* triclinic CaTa2ZnNiO8 [No. 2]: ML-r²SCAN+U shear modulus G 67 GPa